# ML estimates for real and hypothetical materials

crystal	symmetry	method	ρ(300 K) [micro-ohm cm]
Ru3Cr8Si5	Pm-3m, no. 221	ML-PBEsol	59
BiSi2O4	P-62m, no. 189	ML-r2SCAN	19
Ti2Mo2C3	R-3m	ML-r2SCAN	27
MgGa2	Cmmm, no. 65	ML-r2SCAN	10
Sr6CuZn5	Cmmm, no. 65	ML-r2SCAN	32
HoPd2Ge2	I4/mmm, no. 139	ML-r2SCAN	21
ScZnGa2	Pnma, no. 62	ML-r2SCAN	30
Tm2HfSc2Zn2Ni3	Pnma, no. 62	ML-r2SCAN	96
LaMg2Si2	I4/mmm, no. 139	ML-r2SCAN	27
Th5Sc3	Cmc21, no. 36	ML-r2SCAN	81
Ga3Ge2Pd4Se9	Cm, no. 8	ML-r2SCAN	109
Ni13Rh2	P-1, no. 2	ML-PBEsol + SOC	5